ScVCo2Sb2 (Pmn21) by ML-r2SCAN → maximum TSM electromechanical coupling k² 6.5 %